A fitted model's guesses for real and hypothetical materials (not simulated directly).

1. BaCa2AlAs3 in No. 196, As antisite on the Al site (AsAl): ML-DD-RSH-CAM (remark: further charges may be stable) acceptor ionization energy (-1/0) 1.3 eV
2. MgIr2Si2 in No. 139: ML-r2SCAN predicted bandgap 0.0 eV